monoclinic BaZrN2O8 [C2/m, No. 12] by ML-HSE06, on the structure from r²SCAN -> electronic contribution to the relative permittivity at the HSE06 level 2.70
non-crystalline Zr–Ta–Ti–O (24.12 at.% Zr, 7.07 at.% Ta, 0.96 at.% Ti and 67.85 at.% O) by ML-r²SCAN with HSE06's shift (remark: a learned potential made the glass; this method failed a lab check) -> estimated Tauc-plot optical bandgap 4.78 eV
orthorhombic HfAc2O5 [Pnma, No. 62], (210) face by ML-r²SCAN+U -> VBM depth below vacuum 5.68 eV
crystalline Ti3TaN4/a-HfO2 stack, with 4.5 O/nm² at the interface by ML-r2SCAN (remark: a learned potential made the glass) -> work of adhesion Wad for rigid separation 4.66 J/m2
LaMo2As2 [I4/mmm] by ML-r2SCAN -> plasma frequency ωp 3.82 eV
IrO2(101) [P42/mnm] on Sb2Te3(0001) [R-3m] by ML-r²SCAN+rVV10 with HSE06 band edges (remark: this method failed a lab check) -> electron Schottky barrier -0.07 eV
crystalline Os/a-HfSiO4 stack by ML-r2SCAN (remark: a learned potential made the glass; this method failed a lab check) -> effective work function of the metal on the dielectric 4.95 eV
tetragonal AgZr3 [P4/mmm, No. 123], (103) face by ML-r2SCAN -> specific surface energy 1.68 J/m2
monolayer α-In2Se3 (octahedral In down) on Td-MoTe2 by ML-r²SCAN+rVV10 -> work of adhesion W_adh for rigid separation 0.27 J/m2
cubic GaB2S3 [Fm-3m, No. 225] by ML-r2SCAN -> shear modulus μ 25.0 GPa
rhombohedral Sn2MoNb [R-3m, No. 166] by ML-r2SCAN -> estimated E_gap 0.00 eV
WZr/a-HfO2 stack by ML-r2SCAN (remark: a learned potential made the glass) -> work of adhesion Wad for rigid separation 3.34 J/m2
B-terminated AlB2(0001) (aluminium diboride structure) with a Mg(0001) overlayer by ML-r²SCAN+rVV10 (remark: this method failed a lab check) -> interfacial work of separation 2.74 J/m2
triclinic Co3VLa2As2O14 [P1, No. 1], (101) face, from the bulk band edges by ML-r²SCAN+U -> VBM depth below vacuum 6.32 eV
rhombohedral LaRbSe2 [R-3m, No. 166], (10-14) face by ML-r2SCAN -> VBM depth below vacuum 4.77 eV
GaGeWAu3 [P3212] by ML-r²SCAN+rVV10 -> bulk modulus B 146 GPa
Pmn21 Cu2CdSiSe4(010) on C2/c ZnSiO3(100) by ML-r²SCAN+rVV10 with HSE06 band edges -> VBO (film relative to the substrate) 2.13 eV
triclinic NiTe7Se8O32 [P1, No. 1] by ML-r2SCAN -> heat of formation -0.85 eV/atom
Co3CrO8 [Cc] by ML-r2SCAN -> heat of formation -1.24 eV/atom
non-crystalline Si–Hf–O–N (21.6 at.% Si, 20.8 at.% Hf, 2.9 at.% O and 54.7 at.% N) by ML-r²SCAN+rVV10 (remark: a learned potential made the glass) -> density ρ 6.87 g/cm3
triclinic CuBa7Sr8O16 [P1, No. 1] by ML-r2SCAN -> shear modulus μ 40.8 GPa
Pb(100)–single-layer GaTe interface by ML-r²SCAN+rVV10 -> work of adhesion W_adh for rigid separation 0.28 J/m2
rhombohedral AgTlTi2Zr2O4 [R3, No. 146], (01-12) face by an ML model of the study of adsorption in HSE06 (starting from r²SCAN's structures) -> HSE06 adsorption energy of S -2.51 eV
monoclinic LiLaCaSe3 [C2/m, No. 12] by ML-r2SCAN -> effective mass of a hole (m*h) 1.10 m0
orthorhombic HfBaF6 [Cmme, No. 67], S_F by ML-HSE06 (remark: further charges may be stable) -> (+/0) donor level above the valence band 4.15 eV
orthorhombic Bi2O [Pnnm, No. 58] by ML-HSE06 -> estimated E_gap 0.00 eV
non-crystalline Si–Zr–La–O–N (22.9 at.% Si, 6.6 at.% Zr, 5.2 at.% La, 62 at.% O and 3.3 at.% N) by ML-r2SCAN (remark: a learned potential made the glass) -> ε(0) 9.2
non-crystalline Bi–Ge–Ba–O (25.9 at.% Bi, 8.6 at.% Ge, 4.7 at.% Ba and 60.8 at.% O) by ML-r²SCAN+rVV10 (remark: a learned potential made the glass) -> Young's modulus 42.8 GPa
Tc7O13(TeO3) [Pmma] by ML-HSE06 -> estimated E_gap 0.00 eV
trigonal InScRb3K3H12O12 [P3, No. 143], at 300 K by ML-r2SCAN -> κ_lat without phonon-isotope scattering 1.02 W/mK
monoclinic Bi14Ca11O32 [C2, No. 5] by ML-HSE06 -> optical dielectric constant 4.49
Fm-3m ScSb(100) on P213 RuSi(100) by ML-r²SCAN+rVV10 (remark: this method failed a lab check) -> interfacial work of separation 2.17 J/m2